Machine-learning estimates for known or invented materials (not first-principles results)

With ML-r2SCAN+rVV10 with HSE06 band edges, we obtain for a TaTe$_2$(20$\bar{1}$) [C2/m]/ZnAl$_2$S$_4$(100) [Fd$\bar{3}$m] stack (remark: this method failed a lab check) an n-type Schottky barrier height of 0.88 eV. Calculations on a CoSi(110) [P2$_1$3]/PbSe(100) [Fm$\bar{3}$m] stack with ML-r2SCAN+rVV10 with HSE06 band edges (remark: this method failed a lab check) yield an n-type Schottky barrier height of -0.12 eV. With ML-r2SCAN+rVV10 with HSE06 band edges, we obtain for Fm-3m ScSb(100) on F-43m BN(110), fit 2 (remark: this method failed a lab check) an n-type Schottky barrier height of 2.22 eV. Calculations on a Hf(10$\bar{1}$0) [P6$_3$/mmc]/RbBr(100) [Fm$\bar{3}$m] stack with ML-r2SCAN+rVV10 with HSE06 band edges (remark: this method failed a lab check) yield an n-type Schottky barrier height of 0.82 eV. With ML-r2SCAN+rVV10 with HSE06 band edges, we obtain for a LaRu$_2$(111) [Fd$\bar{3}$m]/RbDyS$_2$(10$\bar{1}$4) [R$\bar{3}$m] stack (remark: this method failed a lab check; 4f levels left out) an n-type Schottky barrier height of 0.50 eV. With ML-r2SCAN+rVV10 with HSE06 band edges, we obtain for P-62m Pd2Si(10-10) on P-3m1 CaCd2P2(10-11) (remark: this method failed a lab check) an n-type Schottky barrier height of 0.87 eV. With ML-r2SCAN+rVV10 with HSE06 band edges, we obtain for a Mn$_3$Ga(112) [I4/mmm]/CaO(100) [Fm$\bar{3}$m] stack (remark: this method failed a lab check) an n-type Schottky barrier height of 2.25 eV. With ML-r2SCAN+rVV10 with HSE06 band edges, we obtain for a RuO$_2$(101) [P4$_2$/mnm]/BaTe(100) [Fm$\bar{3}$m] stack (remark: this method failed a lab check) an n-type Schottky barrier height of 1.31 eV.